Compound, Space group, Case, Method, Ionisation energy [eV]
rhombohedral Ba3V2O8(01-15) slab, "R-3m, rhombohedral", from the bulk band edges, ML-HSE06, 7.4
Y2Mg9Zr3N12, P-1, "(110) surface, from the bulk band edges", ML-r²SCAN, 3.8